ML-HSE06 + SOC gives InAs0.9375Sb0.0625/In0.75Al0.25As0.5P0.5 on Zn0.5Cd0.5Se(001) (remark: this method failed a lab check) a CBO (In0.75Al0.25As0.5P0.5 relative to InAs0.9375Sb0.0625) of 0.59 eV.
ML-r2SCAN+rVV10 with HSE06 band edges gives the NdHg(100) (Pm-3m)/SiSe2(010) (Ibam) interface (remark: this method failed a lab check; 4f levels left out) a Schottky barrier height for electrons of 1.04 eV.
ML-r2SCAN+rVV10 predicts that Cu3Ag4P3S14 (Cm) has an elastic shear modulus of 15.4 GPa.
ML-DFT (r2SCAN) predicts that a-SiO2/(Ba,W)Ox/a-HfO2 (Ba:W = 50:50 in the interlayer) (remark: a learned potential made the glass; this method failed a lab check; the HfO2 is largely crystalline) has a Vth shift of -0.815 V.
ML-r2SCAN+rVV10 gives ZnPdB6N6F6 (P312) an elastic shear modulus of 46.5 GPa.
ML-DFT (r2SCAN) gives a-Si–Y–Al–O–N (20.3 at.% Si, 12.3 at.% Y, 5.8 at.% Al, 49.3 at.% O and 12.3 at.% N) (remark: a learned potential made the glass) a formation energy of -2.83 eV per atom.
ML-DFT (r2SCAN) predicts that Mn2WNi2Si3 (Ibam) has an estimated band gap of 0.00 eV.
ML-r2SCAN+rVV10 predicts that La6TiCu3P7 (P6_3/mmc) has an elastic shear modulus of 55 GPa.
ML-DFT (r2SCAN) predicts that a-Ge–Ta–O (21.9 at.% Ge, 9.8 at.% Ta and 68.3 at.% O) (remark: a learned potential made the glass) has a static relative permittivity εr of 9.1.
ML-hybrid DFT (HSE06) gives Y2CuSiBi (P63/mmc) an estimated band gap of 0.00 eV.
ML-DFT (r2SCAN) gives a CrP2 contact to AlN(000-1) an interface energy per unit area of 2.28 J/m^2.
ML-DFT (r2SCAN) predicts that Y2OSe2 (P2_1/c) has an effective mass of holes of 0.85 m_e.